Estimates for ideal, clean interfaces

Sc2O2S (0001) [P6_3/mmc]/KO (111) [Cmce] interface by ML-estimated r2SCAN+rVV10 → work of separation 0.36 J/m²
Sb (0001) [R-3m]/Cu2GeTe3 (121) [Imm2] interface by ML-estimated r2SCAN+rVV10 → work of separation 0.39 J/m²
ZrTe3 (001) [P2_1/m]/Au (111) [Fm-3m] interface by ML-estimated r2SCAN+rVV10 → work of separation 0.84 J/m²
LaMg (100) [Pm-3m]/BaCu4S3 (010) [Cmcm] interface by ML-estimated r2SCAN+rVV10 (remark: this method failed a lab check: work of separation) → work of separation 1.44 J/m²
Ni (100) [Fm-3m]/Ca2Ta2O7 (100) [Fd-3m] interface by ML-estimated r2SCAN+rVV10 (remark: this method failed a lab check: work of separation) → work of separation 1.11 J/m²
TmAu (110) [Pm-3m]/TaN (10-11) [P-62m] interface by ML-estimated r2SCAN+rVV10 → work of separation 2.77 J/m²
TiN (100) [Fm-3m]/Co2Al9 (001) [P2_1/c] interface by ML-estimated r2SCAN+rVV10 → work of separation 2.58 J/m²
Im-3m V(110) on P4/nmm AgLaOS(001) by ML-estimated r2SCAN+rVV10 (remark: this method failed a lab check: work of separation) → work of separation 2.6 J/m²
TiSi2 (111) [Fddd]/TaAs (103) [I4_1md] interface by ML-estimated r2SCAN+rVV10 → work of separation 1.69 J/m²
Pm-3n W(111) on P-3m1 Li2CeN2(0001) by ML-estimated r2SCAN+rVV10 (remark: this method failed a lab check: work of separation) → work of separation 2.79 J/m²
Ba3In2O6 (001) [I4/mmm]/BaSnO3 (110) [Pm-3m] interface by ML-estimated r2SCAN+rVV10 → work of separation 0.86 J/m²
TiAl (001) [P4/mmm]/ScS (100) [Fm-3m] interface by ML-estimated r2SCAN+rVV10 → work of separation 2.25 J/m²
Hf3Ge2 (100) [P4/mbm]/Rh2P (110) [Fm-3m] interface by ML-estimated r2SCAN+rVV10 → work of separation 3.64 J/m²
Cu3Al (021) [Pmmn]/CuMnAs (001) [P4/nmm] interface by ML-estimated r2SCAN+rVV10 → work of separation 3.12 J/m²
Cu (110) [Fm-3m]/Ge4As2Te7 (0001) [R-3m] interface by ML-estimated r2SCAN+rVV10 (remark: this method failed a lab check: work of separation) → work of separation 1.44 J/m²
Sc4C3 (110) [I-43d]/BN (110) [F-43m] interface by ML-estimated r2SCAN+rVV10 → work of separation 2.08 J/m²